Source of all values: a machine-learned model estimating the named method's output, not calculations or measurements. Some random noise has been added.

The ML-HSE06 functional places the binding energy (positive if they attract) (between neutral defects) for a Si–Au defect pair (Si_{Zn}–Au_{i}) in zinc oxide at 0.73 eV.
The ML-HSE06 pairing energy (positive if bound) for neutral pair from neutral constituents for the (C$_{\mathrm{i}}$–C$_{\mathrm{Ga}}$) defect complex in monoclinic Ga$_{2}$O$_{3}$ is 2.3 eV.
Turning to a C–Cu defect pair (C_O–Cu_i) in zircon-type HfSiO4, the ML-HSE06 complex binding energy (neutral pair from neutral constituents, > 0 is attractive) amounts to about 4.53 eV.
The ML-HSE06 binding energy (positive if they attract) (between neutral defects) for vanadium in an interstitial position adjacent to Ru replacing La in rhombohedral perovskite lanthanum aluminum oxide is 6.00 eV.
For the association energy (neutral pair from neutral constituents, energy released on pairing) for a scandium interstitial adjacent to a cobalt-for-gallium substitution in gallium antimonide-I, the ML-HSE06 value is 1.56 eV.
The table lists the ML-HSE06 defect-defect binding energy for monolayer MoS<sub>2</sub> containing the P_Mo substitutional defect and one arsenic atom in place of a host Mo atom as nearest neighbours (remark: all defects neutral) as 1.0 eV.
Going by ML-HSE06, the complex binding energy (neutral defects, positive if bound) for N on C's site next to P on Si's site in 4H-SiC (P63mc) should be 1.2 eV.
The ML-HSE06 complex binding energy (energy cost of separating the pair) for neutral pair from neutral constituents for the Pt_{Zr}–Ru_{Zr} center in monoclinic ZrO2 (P21/c) is 0.7 eV.
With exchange and correlation described by ML-HSE06, the association energy (energy cost of separating the pair) for neutral defects for the P-vacancy pair ($\mathrm{P_{O}}$–$\mathrm{V_{O}}$) in θ-Al$_2$O$_3$ (C2/m) is 3.2 eV.
Applied to the (Br_O + Cd_Sc) complex in cubic scandia, ML-HSE06 gives the pair binding energy (neutral defects, > 0 is attractive) as 5.3 eV.
Our ML-HSE06 estimate of the binding energy (positive if they attract) (between neutral defects) for a defect pair of a Ta interstitial defect and a S dopant on an O site (Ta_{i}–S_{O}) in monoclinic zirconia (P2_1/c) is 0.41 eV.
